Machine-learning estimates, not calculations

| compound | space group | system | functional | result |
|---|---|---|---|---|
| HfO2 | Pca21 | interstitial Cu diffusion, polar orthorhombic, charge -1 | ML-predicted r2SCAN | hopping barrier for long-range diffusion 1.15 eV |
| orthorhombic YF3 | - | 0 state of S_F with a neighbouring V_F | ML-estimated r2SCAN | migration enthalpy 1.04 eV |
| bcc W | - | As substituting W and migrating via a W vacancy | ML-estimated r2SCAN | kinetic barrier to long-range diffusion 2.08 eV |
| ZrN | - | Ge on Zr moving with a neighbouring V_Zr, rock-salt | estimated r2SCAN | migration barrier 3.14 eV |
| ZnSe | F-43m | migration of interstitial P, zinc-blende, charge -1 | ML-estimated r2SCAN | long-range migration barrier 0.84 eV |
| GaP | - | Ge(i) [+4], zinc-blende | ML-HSE06 | activation energy for migration 1.98 eV |
| hafnon, HfSiO4 | - | P on interstitial sites [+1] | ML-r2SCAN | hopping barrier for long-range diffusion 1.19 eV |
| fluorite CaF2 | - | N interstitial with charge -3 | ML-predicted r2SCAN | long-range migration barrier 1.52 eV |
| CdTe | F-43m | -3 state of Cu(Cd) diffusing via V(Cd), zinc-blende | estimated r2SCAN | activation energy for migration 1.29 eV |
| GaSb | F-43m | vanadium migration by the interstitial mechanism, zinc-blende, charge +3 | ML-r²SCAN | migration barrier 1.16 eV |
| quartz-type GeO2 | - | Y on interstitial sites with charge +3 | estimated r2SCAN | migration barrier 0.54 eV |
| BAs | F-43m | N migration by the interstitial mechanism, zinc-blende, charge +3 | ML-estimated r2SCAN | migration energy 1.61 eV |
| SnO | P4/nmm | +3 state of mobile interstitial Lu, tetragonal | estimated HSE06 | diffusion barrier 1.11 eV |
| zinc-blende InP | - | +1 state of Mn substituting In and migrating via a In vacancy | ML-predicted HSE06 | activation energy for migration 2.19 eV |
| ZrSiO4 | I41/amd | Ta(i) in charge state +3, zircon-type | ML-predicted r2SCAN | migration barrier 0.59 eV |
| LaAlO3 | R-3c | Ta migration by the interstitial mechanism, rhombohedral, charge +3 | ML-predicted r2SCAN | energy barrier for diffusion (excluding formation) 1.85 eV |
| TaN | P-6m2 | Sc hopping via vacancies, WC-type, on N's site, paired with a vacancy of N | surrogate r2SCAN | migration enthalpy 4.63 eV |
| TiO2 | I41/amd | F migration by the interstitial mechanism, anatase, charge +1 | ML-r2SCAN | migration barrier 1.63 eV |
| AlN | P63mc | Te_N–V_N complex, q = +2, wurtzite | estimated r2SCAN | migration barrier 4.87 eV |
| 4H-SiC | - | Ba on C moving with a neighbouring V_C with charge 0 | ML-predicted r2SCAN | migration energy 4.9 eV |
| rock-salt MgO | - | As on the O site paired with a O vacancy [+1] | estimated HSE06 | migration barrier 3.44 eV |
| La2O3 | - | P_int carrying total charge +1, hexagonal | ML-r2SCAN | diffusion barrier 1.18 eV |
| ZrO2 | P42/nmc | Cl on O moving with a neighbouring V_O with charge +1, tetragonal | estimated r2SCAN | rate-limiting migration barrier 2.54 eV |
| Al2O3 | C2/m | Ru migration by the interstitial mechanism, θ-phase, charge +4 | ML-predicted r2SCAN | diffusion barrier 1.76 eV |